Properties predicted by machine learning for known or invented materials:

Q: What does ML-r²SCAN+rVV10 with HSE06 band edges give for body-centered cubic Nb(110) on hexagonal CaIn2P2(0001) (remark: this method failed a lab check)?
A: The electron Schottky barrier is 1.1 eV.

Q: What does ML-r²SCAN with HSE06 band edges give for a nitrogen-for-oxygen substitution in TaYO4 in P2/c (remark: further charges may be stable)?
A: The trap level Et − Ev (0/-) is 1.9 eV.

Task: estimate the ML-r2SCAN result for a (100) slab of W4Mg3Na2O16 in P1.
Answer: surface energy per unit area 0.7 J/m2

Q: What does ML-HSE06 with spin–orbit coupling give for In0.375Al0.125Ga0.5As0.9375Sb0.0625/Zn0.5625Mg0.4375Se0.125Te0.875 on GaAs(001) (remark: this method failed a lab check)?
A: The ΔEc (Zn0.5625Mg0.4375Se0.125Te0.875 relative to In0.375Al0.125Ga0.5As0.9375Sb0.0625) is 0.6 eV.

Q: What does ML-r²SCAN+U and HSE06 give for Co4BaF12 in C2/m?
A: The static εr is 9.

Q: What does ML-r2SCAN give for Mg in the Ag matrix (T = 800 K)?
A: The Gibbs energy of GB segregation is -0.1 eV.

Task: estimate the ML-r2SCAN result for a-Si0.39Sr0.31Hf0.3O1.69 (remark: a learned potential made the glass).
Answer: low-frequency dielectric constant 10

Q: What does ML-r2SCAN give for Zr2GaSn in P4/mmm?
A: The bulk modulus B0 is 109 GPa.